Estimated by a model fitted to DFT

ZrO2, mobile interstitial Na, q = +1, monoclinic by ML-predicted HSE06 → kinetic barrier to long-range diffusion 2.32 eV